Estimates, from a fitted model

Each compound, then its ML-estimated dielectric constant
BO19V7 is 17
HgSe0.94Pt0.06 is 27
tetragonal Ba1.9Sr0.1MgGe2O7 (P-421m, #113) is 9
KN2.95O0.05 is 5.7
LuS0.9P0.1O3 is 10
ErTiPO6 is 15
PrInS3 is 21
Nb5Ca16N19 is 14
HfNa2F6 is 7.1
Nb2SrBa3S9 is 28
SmGa3Fe4O12 is 21
B0.8Al0.2P is 10
TaGdBa2O6 is 39
Ba2YbTa0.6Nb0.4Ce0.018O6.04 is 32
CrGaSrO4 is 11
SrBPSe5 (P31) is 11
GaCeO3 is 24
GePdSe4 is 14
ScBr3 is 7.3
Ca0.92Mg0.08CO3 is 9
La2B5F21 is 4.8
MnSc4Eu2O10 is 20
InAl3As4 is 11
Er0.92Eu0.08Br3 is 6.8
NbTiYO6 is 25
CrHgO7PbSi is 12
Zr2BaS5 is 26
Sn2Ag3I3Br4 is 16
Ag1.98K0.02MoO4 is 9
MnTa2Sr3O9 is 31
CaNb2Bi2O9 is 57
GaCa4N3O is 14